At the ML-DFT (r2SCAN) level, Tl3Zr/a-SiO2 (remark: a learned potential made the glass; this method failed a lab check) shows a metal gate effective work function of 3.81 eV. According to ML-DFT (r2SCAN), crystalline V3W/a-Al2O3 (remark: a learned potential made the glass; this method failed a lab check) has a metal gate effective work function of 4.06 eV.